Estimates for ideal, clean interfaces

formula; functional; remark; work of separation [J m⁻²]
Ta (110) coating on Ni2Si (210); estimated r²SCAN+rVV10; this method has passed no lab check, and failed one on pairs that react; 4.8
Fe3Al (100)/Sr3As4 (110) junction; estimated r²SCAN+rVV10; this method failed a lab check: work of separation; 2.3
PdSb2 (111)/TaSi2 (0001) junction; estimated r²SCAN+rVV10; -; 3
HfGe2 (010)/Mg (0001) junction; estimated r²SCAN+rVV10; -; 2
Pna21 CdP2(100) on R-3c Ga2O3(01-12); estimated r²SCAN+rVV10; -; 1.1
YB12 (110)/HfO2 (010) [Pbca] junction; estimated r²SCAN+rVV10; this method failed a lab check: work of separation; 2.7
NiMnSb (111)/IrGe4 (0001) junction; estimated r²SCAN+rVV10; -; 2.9
HfIr3 (100)/ThSe (100) junction; estimated r²SCAN+rVV10; -; 3.7
Sc2S3 (001)/KErS2 (10-11) junction; estimated r²SCAN+rVV10; -; 0.6
Pm-3m BaMoO3(111) on Fm-3m NaBr(100); estimated r²SCAN+rVV10; this method failed a lab check: work of separation; 0.4
R-3 MnTiO3(0001) on P63mc CuI(0001)B; estimated r²SCAN+rVV10; -; 0.5
RbGeI3 (110)/Ag2SO4 (011) junction; estimated r²SCAN+rVV10; -; 0.4
KAgO (110)/LuTaO4 (010) junction; estimated r²SCAN+rVV10; -; 0.5
Pm-3m VRh3(100) on P63/mmc AlTi4N3(0001); estimated r²SCAN+rVV10; -; 5.9
Mg(0001) on Sn-ended Ti2SnC(0001) (211 MAX structure); estimated r²SCAN+rVV10; this method has passed no lab check, and failed one on pairs that react; 1.6
cubic La (111)/TaRu (101) junction; estimated r²SCAN+rVV10; -; 3
Yb (100)/Cu3Al (001) junction; estimated r²SCAN+rVV10; -; 2.4
Fm-3m Ir(110) on Pnma GdAlO3(100); estimated r²SCAN+rVV10; this method failed a lab check: work of separation; 2.4
RbDyS2 (11-20)/GeSe (100) junction; estimated r²SCAN+rVV10; -; 0.6
TaON (111)/Ba2ZrO4 (001) junction; estimated r²SCAN+rVV10; -; 0.6
BaSnF6 (01-12)/SiO2 (001) [P4_12_12] junction; estimated r²SCAN+rVV10; -; 1.9
P21/m TaS3(10-2) on Pm-3m MgAg(100); estimated r²SCAN+rVV10; -; 1.6
V (110) coating on VC (001); estimated r²SCAN+rVV10; this method has passed no lab check, and failed one on pairs that react; 4.8
MgB9N (0001)/cubic ZrO2 (111) junction; estimated r²SCAN+rVV10; -; 1.4
Fm-3m TiN(100) on Pm-3m PrHg(110); estimated r²SCAN+rVV10; -; 1.4
Fd-3m CoAl2O4(100) on Cmcm AgCuS(010); estimated r²SCAN+rVV10; -; 1.5
Ti5Te4 (100)/TiAl (110) junction; estimated r²SCAN+rVV10; -; 1
Al (111)/AgGaS2 (103) junction; estimated r²SCAN+rVV10; this method failed a lab check: work of separation; 1.2
Bi2Al4O9 (001)/Cu3TaSe4 (100) junction; estimated r²SCAN+rVV10; -; 0.6
LuIr2 (111)/Al2Ge2O7 (110) junction; estimated r²SCAN+rVV10; this method failed a lab check: work of separation; 3
AlB2 (0001)/ferroelectric orthorhombic ZrO2 (110) junction; estimated r²SCAN+rVV10; this method failed a lab check: work of separation; 1.5
P63/mmc Hf(10-11) on Fm-3m AgBr(100); estimated r²SCAN+rVV10; this method failed a lab check: work of separation; 2.3